Surrogate-model predictions

At the ML-r²SCAN+rVV10 level, the beryllium fluoride (10-10)/triclinic HZO(101) [baddeleyite (-101)] interface shows a W_sep of 1.73 J/m2.